Q: What does ML-r2SCAN give for RbMg4P3O12 (Pnnm)?
A: The static permittivity is 6.41.

Task: estimate the ML-r2SCAN on a learned potential's paths result for Fe migration by the vacancy mechanism in Fe (P63/mmc) (path: the easiest).
Answer: migration barrier 0.61 eV

Q: What does ML-r2SCAN+rVV10 with HSE06 band edges give for a V(Zn) center in ZnSe (F-43m) (growth conditions giving the lowest defect formation energy) (remark: further charges may be stable)?
A: The formation energy with Fermi level in mid gap is 1.01 eV.

Task: estimate the ML-r2SCAN result for AgSc3C (Imma).
Answer: plasma energy in r2SCAN 2.14 eV

Task: estimate the ML-r2SCAN+U result for C12H14Br2N2O4Zn(001) (P-1) (from the bulk band edges).
Answer: ionization potential 6.37 eV

Q: What does ML-r2SCAN give for GaAuRb2H6 (Cm)?
A: The mean electron mass is 0.74 electron masses.

Q: What does ML-r2SCAN+rVV10 give for amorphous As57Sr25Ga11Si7 oxide (remark: a learned potential made the glass)?
A: The density is 4.30 g/cm³.

Task: estimate the ML-r2SCAN with HSE06's shift result for a-Te16.4Nb11.7Ta2.8O69.1 (remark: a learned potential made the glass; this method failed a lab check).
Answer: predicted Tauc gap 3.69 eV

Q: What does ML-r2SCAN+rVV10 give for a-Si32.9Al6.3O32.3N28.6 (remark: a learned potential made the glass)?
A: The Young's modulus is 163 GPa.

Q: What does ML-r2SCAN+rVV10 give for CrPt2S6 (C2/m)?
A: The plasma frequency is 1.81 eV.

Q: What does ML-r2SCAN give for the (102) surface of ZnLa2SiN4 (I-42m)?
A: The ionization potential is 3.34 eV.

Task: estimate the ML model of the study of adsorption in HSE06 (starting from r2SCAN's structures) result for Sn3Ni8Al4Tb6Li2(10-17) (R-3m).
Answer: adsorption energy of OH by HSE06 -2.06 eV